Estimated by a model fitted to DFT

| crystal | functional | separation work [J/m2] |
|---|---|---|
| F-43m GaN(111)B on F-43m BP(111)A | ML-estimated r²SCAN+rVV10 | 5 |